Estimates, from a fitted model

For each compound: ML-estimated energy gap [eV]; ML-estimated thermal conductivity [W/(cm K)]; ML-estimated Debye temperature θ_D [kelvin]; ML-estimated volume per atom [Å³]
In2SiTe3 = 0.71, 0.0067, 145, 31.5
AgRh(SO4)2 = 2.58, 0.0237, 345, 12.32
N28.2Au1.8H18 = 2.80, 0.0241, 244, 10.33
In2Se2.7Te0.3 = 1.56, 0.0096, 169, 29.7
AgSn0.22Sb0.78Se2 (Fm-3m) = 0.69, 0.00332, 179, 24.3
SrY2F8 = 10.27, 0.0266, 406, 13.25
Hg0.57Cd0.43Se = 0.68, 0.0106, 160, 28.3
DyIn3S5.9O0.1 = 1.29, 0.0111, 265, 21.9
As0.96P0.04S = 2.36, 0.0142, 172, 25.5
Li0.05Ni0.95O = 3.90, 0.194, 602, 9.09
Cs2ZnTe2 = 3.12, 0.0067, 122, 42.3
Pb0.4Sn0.6I2 = 2.13, 0.00470, 109, 40.2
Ni0.9409Ga1.98Sc0.0291O4 = 3.91, 0.057, 554, 10.16
Ba0.6Sr0.4CuSbSe3 = 1.40, 0.0053, 201, 26.4
Al0.31Fe0.69N = 0.86, 0.267, 561, 10.64
CsPb2Cl3.55Br1.45 = 4.13, 0.00325, 129, 31.1
WS1.4O0.6 = 1.89, 0.333, 271, 16.52
In0.95Ga0.05GeS3 = 2.24, 0.0155, 227, 22.4
Mn6Zn4Ga4TeAs10 = 1.15, 0.0339, 269, 21.3
EuAs4S7 = 1.54, 0.0110, 222, 23.0
Cd0.2In2.4Ag0.4Te3.84Se0.16 = 0.72, 0.0095, 161, 33.9
Rb2Y0.15La1.85Ti3O10 (I4/mmm, No. 139) = 3.45, 0.0155, 440, 13.67
KDySe2 = 3.09, 0.0272, 236, 28.7
Nd0.15La0.85F3 = 8.61, 0.0253, 347, 13.93